Estimated by a model fitted to DFT

Q: What does estimated DFT-HSE06 give for a nearest-neighbor As_O–Li_Zn pair in ZnO?
A: The binding energy (positive if they attract) (As_O(+3) + Li_Zn(-1) → As_O–Li_Zn(+2)) is 2.78 eV.

Task: estimate the ML-DFT-HSE06 result for a nearest-neighbor P_O–Zn_Y pair in cubic Y2O3.
Answer: binding energy (positive if they attract) (P_O(0) + Zn_Y(-1) → P_O–Zn_Y(-1)) 1.31 eV

Task: estimate the estimated DFT-HSE06 result for a nearest-neighbor As_N–Cl_N pair in AlN.
Answer: binding energy (positive if they attract) (As_N(+1) + Cl_N(+2) → As_N–Cl_N(+3)) -0.7 eV

Task: estimate the ML-DFT-HSE06 result for a nearest-neighbor Al_Hf–Mn_Hf pair in monoclinic HfO2 [#14].
Answer: binding energy (positive if they attract) (Al_Hf(-1) + Mn_Hf(-2) → Al_Hf–Mn_Hf(-3)) -0.2 eV

Q: What does ML-DFT-HSE06 give for a nearest-neighbor Se_O–O_i pair in low quartz (SiO2)?
A: The binding energy (positive if they attract) (between neutral defects) is 2.48 eV.

Task: estimate the estimated DFT-HSE06 result for a nearest-neighbor Nb_Mo–Re_Mo pair in 2H-MoS2.
Answer: binding energy (positive if they attract) (Nb_Mo(-1) + Re_Mo(0) → Nb_Mo–Re_Mo(-1)) -0.07 eV

Task: estimate the surrogate DFT-HSE06 result for a nearest-neighbor Mg_Si–N_i pair in Si.
Answer: binding energy (positive if they attract) (Mg_Si(-1) + N_i(0) → Mg_Si–N_i(-1)) 1.78 eV

Task: estimate the ML-DFT-HSE06 result for a nearest-neighbor Sn_Ga–Cr_i pair in GaN.
Answer: binding energy (positive if they attract) (between neutral defects) 0.16 eV

Task: estimate the ML-estimated DFT-HSE06 result for a nearest-neighbor Ge_Si–Cr_i pair in 4H-SiC [#186].
Answer: binding energy (positive if they attract) (Fermi level at mid-gap) -0.03 eV

Q: What does ML-predicted DFT-HSE06 give for Ga on Ge's site next to interstitial K in diamond-cubic Ge [Fd-3m]?
A: The binding energy (positive if they attract) (Fermi level at mid-gap) is 0.42 eV.

Task: estimate the ML-predicted DFT-HSE06 result for a nearest-neighbor I_O–Ta_Si pair in zircon-type ZrSiO4.
Answer: binding energy (positive if they attract) (I_O(+1) + Ta_Si(+1) → I_O–Ta_Si(+2)) 0.08 eV

Q: What does surrogate DFT-HSE06 give for a nearest-neighbor Li_Ga–Re_Ga pair in beta-Ga2O3?
A: The binding energy (positive if they attract) (Li_Ga(-1) + Re_Ga(+2) → Li_Ga–Re_Ga(+1)) is 2.3 eV.

Q: What does ML-estimated DFT-HSE06 give for a nearest-neighbor Al_B–S_N pair in c-BN?
A: The binding energy (positive if they attract) (Al_B(0) + S_N(+1) → Al_B–S_N(+1)) is -0.63 eV.

Task: estimate the surrogate DFT-HSE06 result for a nearest-neighbor In_W–Ta_W pair in 2H-WSe2.
Answer: binding energy (positive if they attract) (In_W(0) + Ta_W(-1) → In_W–Ta_W(-1)) 0.04 eV

Q: What does ML-predicted DFT-HSE06 give for a nearest-neighbor Nb_Al–Ta_Al pair in rhombohedral perovskite LaAlO3?
A: The binding energy (positive if they attract) (between neutral defects) is 0.59 eV.

Task: estimate the estimated DFT-HSE06 result for a nearest-neighbor In_Mg–Re_Mg pair in MgO.
Answer: binding energy (positive if they attract) (In_Mg(0) + Re_Mg(-1) → In_Mg–Re_Mg(-1)) 0.62 eV

Task: estimate the surrogate DFT-HSE06 result for a nearest-neighbor Sb_In–Y_Zn pair in monoclinic InGaZnO4 [#10] (modeled as an ordered alloy).
Answer: binding energy (positive if they attract) (Fermi level at mid-gap) -0.5 eV

Task: estimate the surrogate DFT-HSE06 result for a nearest-neighbor C_O–Cr_i pair in monoclinic HfZrO4 [#7] (modeled as an ordered alloy).
Answer: binding energy (positive if they attract) (between neutral defects) 2.84 eV

Q: What does ML-predicted DFT-HSE06 give for a nearest-neighbor Ga_Al–Sn_Al pair in α-Al2O3 [#167]?
A: The binding energy (positive if they attract) (between neutral defects) is 0.03 eV.

Q: What does ML-predicted DFT-HSE06 give for Ga on W's site next to Se on S's site in 2H-WS2 [P63/mmc]?
A: The binding energy (positive if they attract) (Fermi level at the valence band's top) is 0.06 eV.

Q: What does estimated DFT-HSE06 give for a nearest-neighbor Be_Ga–Mg_Ga pair in GaP?
A: The binding energy (positive if they attract) (Be_Ga(-1) + Mg_Ga(-1) → Be_Ga–Mg_Ga(-2)) is -0.32 eV.

Task: estimate the ML-predicted DFT-HSE06 result for a nearest-neighbor Nb_La–Zr_La pair in hexagonal La2O3 [#164].
Answer: binding energy (positive if they attract) (Nb_La(0) + Zr_La(+1) → Nb_La–Zr_La(+1)) 0.3 eV

Q: What does ML-predicted DFT-HSE06 give for Be on Zr's site next to Si on Zr's site in monoclinic ZrO2 [P21/c]?
A: The binding energy (positive if they attract) (between neutral defects) is 1.12 eV.

Task: estimate the ML-predicted DFT-HSE06 result for Pd on Ge's site next to interstitial Si in zinc-blende SiGe [F-43m] (an ordered alloy).
Answer: binding energy (positive if they attract) (Pd_Ge(0) + Si_i(+2) → Pd_Ge–Si_i(+2)) 1.25 eV